According to ML-DFT-HSE06, ZnBe2Te3 (space group I-4m2) has an estimated electronic band gap of 2.60 eV.